Read every value below as a machine-learned estimate of what the stated method would give, not as a calculation or measurement. Some random noise has been added.

Going by estimated r2SCAN, the interfacial dopant segregation energy for the TaC/Si(110) interface with Mg on a host lattice site (remark: an idealized interface) should be about -2.77 eV.
[estimated r2SCAN] The dopant segregation energy (best interface site relative to the semiconductor interior, negative if the interface is preferred) for a single Ta interstitial placed at the Hf5Si3 (Mn5Si3 type)-on-Ge(110) interface (remark: an idealized interface) is -4.27 eV.
Entry for an extra Au atom between lattice sites at the junction of Ti2AlN and Si(001) (remark: an idealized interface): estimated r2SCAN segregation energy (minimum dopant energy over interface sites minus its energy within the semiconductor) = -2.9 eV.
For the Co_i defect at the Nb3Ir (relaxed from COD 4124664)/Si(111) interface (remark: an idealized interface), the estimated r2SCAN interface segregation energy (referenced to the dopant inside the semiconductor, negative if the best interface site attracts it) is -2.0 eV.
As for the O_i defect at the RhSi/SiGe(001) interface (remark: an idealized interface), the best-site segregation energy (interface minus semiconductor interior) with estimated r2SCAN comes out at -1.26 eV.
The bulk-to-interface transfer energy (dopant energy at the best interface site minus that in the semiconductor) that estimated r2SCAN assigns to substitutional B on the Ge site at an interface site in the amorphous TiO2/Ge(001) stack (remark: an idealized interface; a learned potential made the glass) is -1.8 eV.
